Estimates, from a fitted model

The ML-estimated Debye temperature of MnMoN6Zr3 is on the order of 462 K. So the ML-estimated Debye temperature of Sc4Mn19SiGe18 is 477 K.